Estimated by a model fitted to DFT

We ran ML-predicted r2SCAN+rVV10 on Cu<sub>3</sub>NbS<sub>4</sub>(110) covered by Os(0001) (remark: this method failed a lab check: work of separation) and found that its work of separation is 1.66 J/m2.

We ran ML-predicted r2SCAN+rVV10 on SrGd<sub>2</sub>O<sub>4</sub>(100) covered by Pb<sub>3</sub>O<sub>4</sub>(110) and found that its work of separation is 1.06 J/m2.

We ran ML-predicted r2SCAN+rVV10 on GaSb(110) covered by VRh<sub>3</sub>(110) (remark: this method failed a lab check: work of separation) and found that its work of separation is 2.87 J/m2.

We ran ML-predicted r2SCAN+rVV10 on ScPdSb(110) covered by Nb<sub>3</sub>Sn(110) (remark: this method failed a lab check: work of separation) and found that its work of separation is 3.03 J/m2.

We ran ML-predicted r2SCAN+rVV10 on TiB<sub>2</sub>(10-11) covered by TbZn(110) and found that its work of separation is 2.93 J/m2.

We ran ML-predicted r2SCAN+rVV10 on Pm-3m BaSnO3(110) on Cmc21 ZrGeTe4(010) and found that its work of separation is 0.46 J/m2.

When Nb<sub>4</sub>N<sub>5</sub>(100) covered by hexagonal NbN(10-10) is calculated with ML-predicted r2SCAN+rVV10, the work of separation is 1.82 J/m2.

When Ca<sub>4</sub>Bi<sub>2</sub>O(001) covered by MgTa<sub>2</sub>O<sub>6</sub>(100) is calculated with ML-predicted r2SCAN+rVV10, the work of separation is 0.95 J/m2.

When CdCN<sub>2</sub>(01-12) covered by ZrNi<sub>3</sub>(0001) is calculated with ML-predicted r2SCAN+rVV10 (remark: this method failed a lab check: work of separation), the work of separation is 1.47 J/m2.

We ran ML-predicted r2SCAN+rVV10 on Cu(111) covered by Pt<sub>3</sub>Te<sub>4</sub>(0001) and found that its work of separation is 1.49 J/m2.

When Zr<sub>3</sub>Te(100) covered by TiAlN<sub>2</sub>(110) [rock salt (100)] is calculated with ML-predicted r2SCAN+rVV10, the work of separation is 1.75 J/m2.

When DyNiSb(100) covered by TiAl(001) is calculated with ML-predicted r2SCAN+rVV10 (remark: this method failed a lab check: work of separation), the work of separation is 3.32 J/m2.

We ran ML-predicted r2SCAN+rVV10 on P4/mmm CuAu(101) on Pmmn Cu3Al(100) and found that its work of separation is 3.01 J/m2.

When SmRh(110) covered by Ga(100) is calculated with ML-predicted r2SCAN+rVV10, the work of separation is 2.4 J/m2.

We ran ML-predicted r2SCAN+rVV10 on Fd-3m YNi2(111) on Pm-3m MgPd(111) and found that its work of separation is 2.9 J/m2.

When P63/mmc RhTe(10-10) on Cmcm CaTi2O4(021) is calculated with ML-predicted r2SCAN+rVV10, the work of separation is 2.04 J/m2.